# Predictions of a model fitted to DFT for known or invented materials

We ran ML-r²SCAN on a neutral Cu vacancy in RbMgCu in P-3m1 (Cu-rich) and found that its E_f is 0.36 eV. We ran ML-r²SCAN with HSE06 band edges on Au vacancy in Au2S3 in Fdd2 (remark: further charges may be stable) and found that its E(0/+) - E_VBM is 0.29 eV. We ran an ML model of a dielectric-dependent hybrid with spin–orbit coupling on the SrSn0.75Hf0.25O3/BaTiO3 heterojunction on a (001) NaTaO3 substrate (remark: this method failed a lab check) and found that its conduction band lineup (BaTiO3 measured from SrHf0.25Sn0.75O3) is -1.57 eV. We ran ML-r²SCAN+rVV10 with HSE06 band edges on Y2GeO5 (20-1) (C2/c) on top of TiPtSn (100) (F-43m) and found that its valence band lineup (Y2GeO5 measured from TiPtSn) is -3.78 eV. When the InP0.125As0.875/AlAs heterojunction on a (001) InP substrate is calculated with ML-HSE06 with spin–orbit coupling (remark: this method failed a lab check), the valence band lineup (InAs0.875P0.125 measured from AlAs) is 0.47 eV. We ran ML-r²SCAN+U on monoclinic Co4BaF12 in C2/m and found that its hole effective mass is 20.9 m_e. We ran ML-r²SCAN, quasi-harmonic to first order on cubic In8Nb3Sr4N5 in P4_132 and found that its average linear CTE at room temperature (r2SCAN) is 12.5 ×10⁻⁶ K⁻¹. We ran ML-HSE06 on F replacing Te in tetragonal ordered Ba0.5Ca0.5Te2 in P4/nbm (remark: further charges may be stable) and found that its E(-/0) - E_VBM is 0.00 eV. When ZrTi4NbO10 in C2/m is calculated with ML-r²SCAN+U, the predicted electronic band gap is 0.55 eV. We ran ML-r²SCAN+rVV10 on the LaCd (110) (Pm-3m)/Rh2P (110) (Fm-3m) interface (remark: this method failed a lab check) and found that its ideal work of separation is 3.11 J m-2. When tetragonal C24H20O4PRe in I-4 is calculated with ML-PBE0 (remark: without LO-TO splitting), the highest Γ-point phonon frequency is 3257 1/cm. When the Na (100) (Im-3m)/Dy (10-10) (P6_3/mmc) interface is calculated with ML-r²SCAN+rVV10 (remark: this method failed a lab check), the ideal work of separation is 0.91 J m-2.